Q: What does ML-r²SCAN give for Cu2TcAg5F15 (space group R-3)?
A: The ΔE_f is -1.67 eV/atom.